Estimates, from a fitted model

Columns: ML-estimated H_V [HV]; ML-estimated volume per atom V₀ [Å³]
intermetallic MnVYb = 340 18.8
Ta3Mg = 517 18.5
iron monocarbide (FeC) (Fm-3m) = 1500 8.2
molybdenum tantalum boride (Mo₀.₁Ta₀.₉B₂) = 2800 8.9
H₄BrO₄F = 90 11.1
magnesium erbium copper selenide (MgErCuSe₃) = 240 22
Al2GeO5 = 1100 10.7
V₅P₆Ru₆ = 900 13.0
copper boride (Cu₀.₀₁B₀.₉₉) = 3400 7.6
As₁₁Cr = 340 21
magnesium telluride (Mg₂Te₁₁) = 90 33
Ho₃TaC₂O₉ = 721 12.2
iron cobalt nickel germanide (FeCoNiGe) = 340 11.8
intermetallic Ta₀.₉₉₄₇Ir₀.₀₀₅₃ = 110 18.1
Zr0.2Ti0.8C0.95 = 2800 11.1
Ca6Pd25O27 = 711 12.1